Estimates for ideal, clean interfaces

Q: What does surrogate r2SCAN+rVV10 give for I4/m Ti5Se4(100) on P-3m1 Co2AlSi2(0001)?
A: The work of separation is 1.23 J/m².

Q: What does surrogate r2SCAN+rVV10 give for R-3m CdCl2 (0001) on a P21/m PbTi3O7 (001) substrate?
A: The work of separation is 0.36 J/m².

Q: What does surrogate r2SCAN+rVV10 give for P4/mmm CoPt (101) on an I4/mcm Mo5Si3 (110) substrate?
A: The work of separation is 4.08 J/m².

Task: estimate the surrogate r2SCAN+rVV10 result for I4/mmm In(101) on Ibam V6Si5(110).
Answer: work of separation 1.99 J/m²

Task: estimate the surrogate r2SCAN+rVV10 result for I-42d ZnGeAs2(101) on Pna21 ZnGeN2(010).
Answer: work of separation 0.69 J/m²

Task: estimate the surrogate r2SCAN+rVV10 result for P4/mmm TiAl (110) on a Fm-3m ThSe (100) substrate.
Answer: work of separation 1.54 J/m²

Task: estimate the surrogate r2SCAN+rVV10 result for I41/amd MoB (001) on an Im-3m V (110) substrate.
Answer: work of separation 5.83 J/m²

Q: What does surrogate r2SCAN+rVV10 give for Pbam Ru5Si3 (110) on an I4/mmm In (110) substrate?
A: The work of separation is 2.79 J/m².

Task: estimate the surrogate r2SCAN+rVV10 result for P6322 Ni3N (0001) on a Fm-3m CeO2 (111) substrate (remark: this method failed a lab check: work of separation).
Answer: work of separation 1.91 J/m²

Task: estimate the surrogate r2SCAN+rVV10 result for Pm-3m FeRh (100) on a Cmcm CsCuO (010) substrate (remark: this method failed a lab check: work of separation).
Answer: work of separation 0.54 J/m²

Q: What does surrogate r2SCAN+rVV10 give for Au (001) on top of CeO2 (110) (fluorite type) (remark: this method failed a lab check: a work of adhesion's change between two substrates)?
A: The work of separation is 0.92 J/m².

Q: What does surrogate r2SCAN+rVV10 give for Os (0001) on top of CeO2 (110) (fluorite type) (remark: this method failed a lab check: a work of adhesion's change between two substrates)?
A: The work of separation is 1.72 J/m².

Q: What does surrogate r2SCAN+rVV10 give for I4/mmm SrGa4(112) on P42/mnm TiO2(110) (remark: this method failed a lab check: work of separation)?
A: The work of separation is 1.03 J/m².

Task: estimate the surrogate r2SCAN+rVV10 result for Pm-3m CsBr (110) on a F-43m GaP (110) substrate.
Answer: work of separation 0.25 J/m²

Q: What does surrogate r2SCAN+rVV10 give for Pnma NdScO3 (001) on a Pnma LaLuO3 (100) substrate?
A: The work of separation is 2.77 J/m².

Task: estimate the surrogate r2SCAN+rVV10 result for P-6m2 NbN (10-10) on a P4/mmm TiAlN2 (001) [rock salt (100)] substrate.
Answer: work of separation 4.25 J/m²